Formula & Method & Remark & Ec(second layer) - Ec(first layer) [eV] \\
\hline
junction between Zn0.1875Cd0.8125S and Ge on Si(001) & ML-HSE06+SOC & this method failed a lab check & 0.47 \\
junction between Al0.5625Ga0.4375Sb and In0.1875Al0.8125As0.5Sb0.5 on GaSb(001) & ML-HSE06+SOC & this method failed a lab check & -0.19 \\